Estimated by a model fitted to DFT

Q: What does ML-r2SCAN+rVV10 give for the Fd-3m LaPt2(110)/Cmcm ZrGe2(010) interface?
A: The W_sep is 2.87 J/m^2.